- triclinic KBaP3O9·3H2O in P-1, (010) facet, from the bulk band edges: ML-DFT (r2SCAN) ionization potential (IP) 7.41 eV
- monoclinic Be2SnSiN4 in Pc, (010) facet, from the bulk band edges: ML-DFT (r2SCAN) ionization potential (IP) 5.94 eV